Surrogate-model predictions for materials that may not exist (not simulated directly):

ML-r²SCAN gives La10Zn4Ni14AgSn3 in I4/mmm an interband contribution to ε2 at 2 eV of 19.7.

ML-r²SCAN predicts that Fr2IrRh in #62 has an interband contribution to ε2 at 2 eV of 10.5.

ML-r²SCAN predicts that SrPtIn4 in #63 has an interband contribution to ε2 at 2 eV of 19.4.

ML-r²SCAN gives ZrCoRh2 in P4/mmm an interband contribution to ε2 at 2 eV of 26.6.

ML-r²SCAN predicts that Ca8YbMgCuAu in #8 has an interband contribution to ε2 at 2 eV of 6.24.

ML-r²SCAN predicts that Cd6In5Te in #10 has an interband contribution to ε2 at 2 eV of 23.1.

ML-r²SCAN gives TiVGaC in #187 an interband contribution to ε2 at 2 eV of 19.6.

ML-r²SCAN predicts that TbP in Fm-3m has an interband contribution to ε2 at 2 eV of 9.9.